ML estimates for possibly hypothetical materials

According to ML-r²SCAN, Sc₃TiGe₃ in C2/m, #12 has a bare plasma frequency ωpl of 1.63 eV.
At the ML-r²SCAN level, the (010) SrScFe₂₆Ir₆ surface in Cmcm, #63 shows a work function Φ of 3.08 eV.
According to ML-HSE06+SOC, In0.0625Ga0.9375As/AlAs0.0625P0.75Sb0.1875 on GaAs(001) (remark: this method failed a lab check) has a CBM of AlAs₀.₀₆₂₅P₀.₇₅Sb₀.₁₈₇₅ relative to In₀.₀₆₂₅Ga₀.₉₃₇₅As of -0.10 eV.
At the ML-r²SCAN with HSE06 band edges level, a Nb₂AlC contact on H-terminated diamond(001) (remark: this method failed a lab check) shows an n-type barrier height of 4.90 eV.
According to an ML model of a learned potential, Ga–Si–As–Te–Se glass (10 at.% Ga, 17 at.% Si, 22 at.% As, 36 at.% Te and 15 at.% Se) has a density of 4.48 g/cm³.
According to an ML model of the study of adsorption in HSE06+D4 (starting from r²SCAN's structures), the (101) Fe₂CTe surface in I4̄2d, #122 has a H adsorption energy (HSE06+D4) of -0.84 eV.
According to ML-r²SCAN+rVV10, ordered Ba₀.₇₅Sr₀.₂₅TiO₃ in I4mm, #107 has a predicted band gap Eg of 2.28 eV.
At the ML-r²SCAN level, the (101) surface of Ti15CoNi2Rh12 in P42/m shows an E_surf of 2.16 J m⁻².
According to ML-r²SCAN, Ge₆W in I4/mcm, #140 has a bare plasma frequency ωpl of 3.13 eV.
According to ML-r²SCAN+rVV10 with HSE06 band edges, cubic RbF(100) on a TiO₂(101) [I4₁/amd] substrate has a VBM of RbF relative to TiO₂ of -0.72 eV.
According to ML-r²SCAN, the (112) MgWO₄ surface in I4₁/a, #88 (from the bulk band edges) has an ionization energy of 8.39 eV.
At the ML-r²SCAN level, HfSi in Cmcm, #63 shows an electron-phonon resistivity at 300 K of 15.7 micro-ohm cm.
At the ML-HSE06+SOC level, the Ge/Si₀.₁₅₆₂₅Ge₀.₈₄₃₇₅ interface on GaAs(001) (remark: this method failed a lab check) shows a VBM of Ge relative to Si₀.₁₅₆₂₅Ge₀.₈₄₃₇₅ of 0.12 eV.
According to ML-r²SCAN with HSE06's shift, amorphous Hf39Si37Al24 oxynitride with 40% N (remark: a learned potential made the glass; this method failed a lab check) has a predicted Tauc-plot optical bandgap of 4.09 eV.
At the ML-r²SCAN level, crystalline TcTi on a-Al₂O₃ (remark: a learned potential made the glass; this method failed a lab check) shows an effective work function (EWF) of 4.14 eV.
According to ML-r²SCAN, the W(Mg) alloy at 850 K has a grain boundary segregation free energy of -0.73 eV.